Properties predicted by machine learning for real and hypothetical materials (not first-principles results)

ML-r2SCAN with HSE06 band edges run on Ba2MgWO6 (barium magnesium tungstate) (Fm-3m, cubic), lanthanum substituting for barium (remark: further charges may be stable) finished: (1+/0) CTL above the VBM = 3.73 eV
ML-r2SCAN with HSE06 band edges run on Sc2Si2O7 (scandium disilicate) (C2/m, monoclinic), lanthanum substituting for scandium (remark: further charges may be stable) finished: (1+/0) CTL above the VBM = 1.03 eV
ML-HSE06 run on NaFeN (P21/c), S on N's site (remark: further charges may be stable) finished: (1+/0) CTL above the VBM = 1.21 eV
ML-r2SCAN with HSE06 band edges run on olivine-type Mg2GeSe4, vanadium substituting for magnesium (remark: further charges may be stable) finished: (1+/0) CTL above the VBM = 0.98 eV
ML-HSE06 run on CaZrS3 (calcium zirconium sulfide) (Pnma, orthorhombic), aluminum substituting for zirconium (remark: further charges may be stable) finished: (1+/0) CTL above the VBM = 0.41 eV
ML-r2SCAN with HSE06 band edges run on GaZnBaF7 (P21/c, monoclinic), sulfur substituting for fluorine (remark: further charges may be stable) finished: (1+/0) CTL above the VBM = 2.90 eV
ML-HSE06 run on Ag2RaGeSe4 (I-42m, tetragonal), strontium substituting for silver (remark: further charges may be stable) finished: (1+/0) CTL above the VBM = 0.94 eV
ML-r2SCAN with HSE06 band edges run on huntite CaMg3C4O12, interstitial magnesium (remark: further charges may be stable) finished: (1+/0) CTL above the VBM = 4.85 eV
ML-r2SCAN with HSE06 band edges run on orthorhombic inverse perovskite Ca3SiO (Pnma, orthorhombic), lanthanum substituting for calcium (remark: further charges may be stable) finished: (1+/0) CTL above the VBM = 0.61 eV
ML-HSE06 run on Bi2ZnRb4 (R-3m, rhombohedral), interstitial rubidium (remark: further charges may be stable) finished: (1+/0) CTL above the VBM = 1.03 eV
ML-r2SCAN with HSE06 band edges run on V2Ti2BeMgO8 (C2221, orthorhombic), dysprosium substituting for magnesium (remark: further charges may be stable; 4f levels left out) finished: (1+/0) CTL above the VBM = 1.97 eV
ML-HSE06 run on CaF2 (Fm-3m), interstitial F (remark: further charges may be stable) finished: (1+/0) CTL above the VBM = 0.55 eV
ML-DD-RSH-CAM run on AgHg2GaS4 (Pmn21), Co on Ga's site (remark: further charges may be stable) finished: (1+/0) CTL above the VBM = 0.01 eV
ML-r2SCAN+rVV10 with HSE06 band edges run on GaBaAs (Cm, monoclinic), missing barium atom (remark: further charges may be stable) finished: (1+/0) CTL above the VBM = 0.06 eV
ML-r2SCAN with HSE06 band edges run on ZnGeAsP (Cc, monoclinic), nickel substituting for germanium (remark: further charges may be stable) finished: (1+/0) CTL above the VBM = 0.08 eV
ML-DD-RSH-CAM run on GaPSe3S (P-1, triclinic), missing sulfur atom (remark: further charges may be stable) finished: (1+/0) CTL above the VBM = 0.73 eV
ML-HSE06 run on AuPS4 (P-1, triclinic), fluorine substituting for sulfur (remark: further charges may be stable) finished: (1+/0) CTL above the VBM = 0.50 eV
ML-HSE06 run on PdCa2O4 (Pbam, orthorhombic), nitrogen substituting for oxygen (remark: further charges may be stable) finished: (1+/0) CTL above the VBM = 0.40 eV
ML-HSE06 run on CuSbS3 (R-3, rhombohedral), chromium substituting for copper (remark: further charges may be stable) finished: (1+/0) CTL above the VBM = 0.78 eV
ML-DD-RSH-CAM run on Dy2O3 (dysprosia) (C2/m, monoclinic), platinum substituting for dysprosium (remark: further charges may be stable; 4f levels left out) finished: (1+/0) CTL above the VBM = 2.72 eV
ML-HSE06 run on Sr6La2Bi3Sb3 (C2), Sb on Bi's site (remark: further charges may be stable) finished: (1+/0) CTL above the VBM = 0.01 eV
ML-HSE06 run on Mo2BiFr5Se2O16 (C2/c, monoclinic), vanadium substituting for oxygen (remark: further charges may be stable) finished: (1+/0) CTL above the VBM = 2.87 eV
ML-r2SCAN+rVV10 with HSE06 band edges run on PrNaTe2 (Fd-3m, cubic), magnesium substituting for praseodymium (remark: further charges may be stable; 4f levels left out) finished: (1+/0) CTL above the VBM = 0.17 eV
ML-HSE06 run on MoBa2O3F4 (Cm, monoclinic), interstitial barium (remark: further charges may be stable) finished: (1+/0) CTL above the VBM = 4.18 eV
ML-HSE06 run on CdZnS2 (Pna21), Pm on Cd's site (remark: further charges may be stable; 4f levels left out) finished: (1+/0) CTL above the VBM = 2.71 eV
ML-HSE06 run on Hf3SiO8 (I-42m, tetragonal), interstitial oxygen (remark: further charges may be stable) finished: (1+/0) CTL above the VBM = 1.02 eV
ML-DD-RSH-CAM run on In3AsP2 (Cc, monoclinic), chlorine substituting for phosphorus (remark: further charges may be stable) finished: (1+/0) CTL above the VBM = 1.04 eV
ML-r2SCAN+rVV10 with HSE06 band edges run on V2O5 (vanadium(V) oxide) (Pnma, orthorhombic), silicon substituting for vanadium (remark: further charges may be stable) finished: (1+/0) CTL above the VBM = 1.64 eV
ML-DD-RSH-CAM run on Al2Ca3As4 (C2/c, monoclinic), silicon substituting for aluminum (remark: further charges may be stable) finished: (1+/0) CTL above the VBM = 1.51 eV
ML-r2SCAN with HSE06 band edges run on TiAs2O7 (titanium pyroarsenate) (C2/c, monoclinic), silver interstitial (remark: further charges may be stable) finished: (1+/0) CTL above the VBM = 3.94 eV
ML-r2SCAN with HSE06 band edges run on CuAl2SiBS7 (P31), S on B's site (remark: further charges may be stable) finished: (1+/0) CTL above the VBM = 0.65 eV
ML-HSE06 run on PdK4P2S8 (P-1, triclinic), indium substituting for phosphorus (remark: further charges may be stable) finished: (1+/0) CTL above the VBM = 0.58 eV